Approximate values: calculated results with some random noise added.

Modelling Ge migration by the vacancy mechanism in AlAs (F-43m, zinc-blende, on Al's site, paired with a vacancy of Al, charge -2) with approximate r²SCAN, one finds that the maximum E_saddle among steps that move the dopant is about 2.00 eV.
This section concerns S in place of As or P at the interface of In0.5Al0.5As on InP(001) (1.43×10¹⁴ per cm²), whose energy to transfer the dopant from the In0.5Al0.5As interior to the interface in approximate r²SCAN is -0.1 eV.
Modelling the junction between In0.3125Ga0.6875As0.0625P0.9375 and AlAs grown on AlAs(001) with approximate HSE06 + spin-orbit coupling, one finds that the valence band lineup (In0.3125Ga0.6875As0.0625P0.9375 measured from AlAs) is 0.10 eV.
Approximate r²SCAN | Mg migration by the vacancy mechanism in TaN (P-6m2, WC-type, on Ta's site, paired with a vacancy of Ta) | maximum E_saddle among steps that move the dopant | 1.2 eV
Within the approximate PBE0 approximation, the charge-state transition level (0/-4) referenced to the VBM for a pair made of F substituting for O and P substituting for Si (FO–PSi) in zircon (ZrSiO4) (remark: some electrons of F_O–P_Si(-4) may be the host's own) takes the value about 6.45 eV.
